| formula | space group | functional | result |
|---|---|---|---|
| Sr3CaPtO6 | R-3c, rhombohedral | ML-HSE | electronic permittivity 3.95 |
| Y2ZnSe4 | P-421c, tetragonal | ML-r²SCAN | electronic permittivity by r2SCAN 7.18 |
| Sb3VO7 | C2221 | ML-HSE | electronic permittivity 6.45 |
| Gd3Bi13O24 | C2, monoclinic | ML-r2SCAN and HSE06 | electronic permittivity 5.09 |
| PoO2 | Fm-3m, cubic | ML-HSE06, on the structure from B3LYP | electronic permittivity in HSE06 7.03 |
| AgZnPS4 | Pna21, orthorhombic | ML-HSE | electronic permittivity 5.31 |
| HgSc2(PO4)2F·4H2O | Pba2, orthorhombic | ML-r²SCAN | electronic permittivity by r2SCAN 2.94 |
| Ba3Ni2O6 | R-3c, rhombohedral | ML-HSE | electronic permittivity 4.73 |
| PAuS2 | P3121 | ML-r²SCAN | electronic permittivity by r2SCAN 7.74 |
| KLiS2O7 | P-1, triclinic | ML-r²SCAN | electronic permittivity by r2SCAN 2.24 |
| ordered Hf0.5Ti0.5O2 | P-1, triclinic | ML-r²SCAN | electronic permittivity 5.22 |
| Lu3GaO6 | Cmc21, orthorhombic | ML-r2SCAN0 | electronic permittivity 3.55 |